Surrogate-model predictions for known or invented materials (not first-principles results):

Calculations on Mn$_3$(VO$_4$)$_2$ (No. 14) (at 300 K) with ML-r2SCAN+U yield a lattice thermal diffusivity of 1.1 mm²/s.